* Ho3Mg6Ca2 (P-62m): ML-DFT (r2SCAN) formation energy -0.01 eV per atom
* Mg3Tl5Br12 (P-62m): ML-r2SCAN+rVV10 formation energy -1.22 eV per atom